crystal & symmetry & case & theory & remark & result \\
\hline
AlInSbTe4As & Cc & neutral Sb vacancy, Sb-rich & ML-r2SCAN+rVV10 & - & formation energy 1.69 eV \\
Rb2K2P3 & Cmcm, no. 63 & K(i) migration, ion charge: 3, path: the easiest & ML-r2SCAN+rVV10 on a learned potential's paths & - & migration barrier 0.27 eV \\
PbZrO3 & P21/c & (100) surface & ML-r2SCAN meta-GGA & - & ionization energy 5.28 eV \\
KRb2P3Pt3O12 & Imm2 & - & ML-r2SCAN meta-GGA & - & hole mass 3.00 m_e \\
Na2LiAgSe2 & Ibam, no. 72 & - & ML-r2SCAN+rVV10 & - & formation energy -1.03 eV/atom \\
SnSrSe2 & P21/m & - & ML-HSE06 hybrid DFT & - & predicted band gap 1.10 eV \\
C10H8GaN4La2 & P-1, no. 2 & - & ML-r2SCAN+rVV10 & - & mean electron effective mass 4.9 m_e \\
R-3c Ga2O3(10-11) on Im-3m Li(100) & - & - & ML-r2SCAN+rVV10 & this method failed a lab check & work of separation 2.90 J/m² \\
NbCuGeSi & P4/nmm & - & ML-r2SCAN meta-GGA & - & formation energy -0.35 eV/atom \\
V6Ir15OsRu2 & R-3m & - & ML-DFT-LDA & - & shear modulus 210 GPa \\
Sc2Ti4GeO13 & Cm, no. 8 & at 300 K & ML-r2SCAN meta-GGA & - & isotopically pure lattice thermal conductivity 4.6 W/(m K) \\
TiN (001) on baddeleyite-type ZrO2 (111) & - & - & ML-r2SCAN+rVV10 with HSE06 band edges & - & electron barrier 0.75 eV \\
BaBiYO4 & P2_1, no. 4 & - & ML-r2SCAN meta-GGA & without LO-TO splitting & highest zone-center phonon frequency 626 cm-1 \\
Hg(CN)2 & I-4m2, no. 119 & (100)-oriented surface, from the bulk band edges & ML-r2SCAN meta-GGA & - & ionization energy 7.87 eV \\
cubic TiPtSn (110) on an orthorhombic LaScO3 (001) substrate & - & - & ML-r2SCAN+rVV10 & this method failed a lab check & work of separation 2.31 J/m² \\
NbIr/AlN (000-1) stack & - & - & ML-r2SCAN with HSE06 band edges & this method failed a lab check & electron barrier 2.22 eV \\